Machine-learning estimates, not calculations

formula  method  remark  interfacial work of separation [J m⁻²]
P63/mcm Zr5Ge3(0001) on I41/a SrZnF4(112)  ML-predicted r2SCAN+rVV10  this method failed a lab check: work of separation  1.7
kesterite-type Cu$_{2}$ZnSnS$_{4}$ (001)/scheelite-type SrZnF$_{4}$ (001) junction  ML-predicted r2SCAN+rVV10  -  0.78